{"formula": "ZrH2 (112) on an ErNiSb (110) substrate", "xc": "ML-r2SCAN+rVV10", "remark": "this method failed a lab check", "work of separation [J/m²]": 1.92}
{"formula": "IrSn2", "sg": "Im-3m", "xc": "ML-r2SCAN", "resistivity at 300 K [μΩ cm]": 18.8}
{"formula": "BaMg(CO3)2", "sg": "R-3, rhombohedral", "case": "at a temperature of 300 K", "xc": "ML-r2SCAN", "isotopically pure lattice thermal conductivity [W/(m K)]": 1.71}
{"formula": "a-Sr-Si-O (cation ratio Sr:Si = 84:16)", "xc": "ML-r2SCAN", "remark": "a learned potential made the glass", "static dielectric constant": 12.8}
{"formula": "La4ZnGe3", "sg": "Pmm2", "xc": "ML-r2SCAN, from the Fermi surface", "mean plasma frequency [eV]": 2.12}
{"formula": "NaNbO3/PbZrxTi1−xO3 (x = 0.75) heterostructure, coherently strained to (001)-oriented SrTiO3", "xc": "an ML model of a dielectric-dependent hybrid+SOC", "remark": "this method failed a lab check", "electron barrier from the first layer into the second [eV]": 0.68}
{"formula": "GaP", "sg": "F-43m", "case": "Sn on Ga's site", "xc": "ML-DD-RSH-CAM", "remark": "further charges may be stable", "transition level above valence band (0/-1) [eV]": 2.33}
{"formula": "NiGaAlS4", "sg": "Imma, orthorhombic", "case": "Cl dopant on a S site", "xc": "ML-r2SCAN+rVV10 with HSE06 band edges", "remark": "further charges may be stable", "transition level above valence band (+1/0) [eV]": 1.81}
{"formula": "Al (111)–TaN-terminated ε-Fe2N-type Ta2N (10−11) interface", "xc": "ML-r2SCAN+rVV10", "remark": "this method failed a lab check", "work of separation [J/m²]": 2.37}
{"formula": "NbCr2 on InAlP2(001)", "xc": "ML-r2SCAN", "interface energy [J/m²]": 0.24}
{"formula": "Al4Fe2Mo3O18", "sg": "Pm, monoclinic", "xc": "ML-r2SCAN", "mean electron mass [electron masses]": 21.5}
{"formula": "Cd2SeTe", "sg": "P3m1", "case": "interstitial H", "xc": "ML-HSE06", "remark": "further charges may be stable", "transition level above valence band (+1/0) [eV]": 1.16}
{"formula": "Fm-3m PbTe(100) on F-43m GaN(110)", "xc": "ML-r2SCAN+rVV10", "remark": "this method failed a lab check", "work of separation [J/m²]": 0.78}
{"formula": "(10-11) Fe3Ni2B3Rh4 surface", "sg": "R-3m, rhombohedral", "xc": "ML-r2SCAN", "work function [eV]": 4.56}
{"formula": "InGaAs2 (001)–TiIr interface", "xc": "ML-r2SCAN with HSE06 band edges", "remark": "this method failed a lab check", "electron barrier [eV]": -0.18}
{"formula": "MgPd2Zn", "sg": "I4/mmm", "case": "(101) surface", "xc": "ML-PBEsol", "surface energy [J/m²]": 1.61}
{"formula": "Fe4O3N2", "sg": "Fmm2, orthorhombic", "xc": "ML-r2SCAN+rVV10", "predicted band gap [eV]": 0.50}
{"formula": "SrBi6O4(PO4)4", "sg": "P-1, triclinic", "xc": "ML-HSE06", "electronic permittivity": 4.02}
{"formula": "Na6VBr6Cl2", "sg": "Fm-3m, cubic", "xc": "ML-r2SCAN+U+rVV10", "hole mass [m_e]": 16.8}
{"formula": "Nb7Ge3", "sg": "P63/mmc", "xc": "ML-r2SCAN", "plasma frequency [eV]": 2.57}
{"formula": "PrHo2ReO8", "sg": "P-1, triclinic", "case": "at a temperature of 300 K", "xc": "ML-r2SCAN", "isotopically pure lattice thermal conductivity [W/(m K)]": 2.71}
{"formula": "Mg4HfN4", "sg": "Cmcm, orthorhombic", "case": "at a temperature of 300 K", "xc": "ML-r2SCAN", "isotopically pure lattice thermal conductivity [W/(m K)]": 9.5}
{"formula": "β-(InxGa1−x)2O3 (x = 0.125)/β-AlInxGa1−xO3 (x = 0.5) heterostructure, coherently strained to (001)-oriented β-Al0.25Ga1.75O3", "xc": "an ML model of a dielectric-dependent hybrid+SOC", "remark": "this method failed a lab check", "hole barrier from the first layer into the second [eV]": -0.04}
{"formula": "Pt3Sn(111) on YF3(001) (β-YF3 structure)", "xc": "ML-r2SCAN+rVV10 with HSE06 band edges", "electron barrier [eV]": 4.96}
{"formula": "CuRuO4", "sg": "Pnc2", "case": "neutral O vacancy, O-rich", "xc": "ML-r2SCAN", "defect formation energy [eV]": 1.35}
{"formula": "CrK3P6", "sg": "R-3", "xc": "ML-r2SCAN", "predicted band gap [eV]": 0.77}
{"formula": "Cs2Cd2AsP", "sg": "P4mm", "xc": "ML-r2SCAN+rVV10", "hole mass [m_e]": 0.55}
{"formula": "a-Sn-Hf-Ba-Si-O (cation ratio Sn:Hf:Ba:Si = 65:18:9:8)", "xc": "ML-r2SCAN", "remark": "a learned potential made the glass", "static dielectric constant": 14.1}
{"formula": "a-Zn-Sn-Zr-O (cation ratio Zn:Sn:Zr = 52:31:17)", "xc": "ML-r2SCAN+rVV10", "remark": "a learned potential made the glass", "formation energy [eV/atom]": -2.05}
{"formula": "AgTaO3/KTaxSb1−xO3 (x = 0.5) heterostructure, coherently strained to (001)-oriented KTaO3", "xc": "an ML model of a dielectric-dependent hybrid+SOC", "remark": "this method failed a lab check", "electron barrier from the first layer into the second [eV]": 0.73}
{"formula": "SrCa2Pt", "sg": "Cmcm", "case": "(130) surface", "xc": "ML-r2SCAN", "adsorption energy of CO by r2SCAN [eV]": -1.52}
{"formula": "W4FeC4", "sg": "Immm, orthorhombic", "xc": "ML-r2SCAN", "shear modulus [GPa]": 199}